A fitted model's guesses for materials that may not exist

compound  space group  case  method  γ_surf [J m⁻²]
Mg3Sb6O11  P-3m1  (10-10) surface  ML-r2SCAN meta-GGA  0.47
Al4Ti8BO3(10-10) surface  P-3m1, No. 164  -  ML-r2SCAN meta-GGA  1.67
Pt3LuB(111) surface  Pm-3m, No. 221  -  ML-r²SCAN+rVV10  1.57
AcRbSiS4(100) surface  P21/c, No. 14  -  ML-r2SCAN meta-GGA  0.24
Ca6Si4Sb2Pt3(110) surface  I-42d, No. 122  -  ML-r²SCAN+rVV10  1.03
In8Ag7NaSe8Te8(101) surface  P1, No. 1  -  ML-r2SCAN meta-GGA  0.30
BaNa16Rb2(01-12) surface  R3m, No. 160  -  ML-r²SCAN+rVV10  0.23
Al4HgFe15(001) surface  P4/mmm, No. 123  -  ML-r2SCAN meta-GGA  1.74
Cu2TiMg(203) surface  P4/mmm, No. 123  -  ML-r2SCAN meta-GGA  1.63
InAgScCa(110) surface  F-43m, No. 216  -  ML-r2SCAN meta-GGA  0.85
MgIn2  P4/nmm  (001) surface  ML-r2SCAN meta-GGA  0.50
lithium hexafluorotantalate(10-11) surface  R-3, No. 148  -  ML-r2SCAN meta-GGA  0.26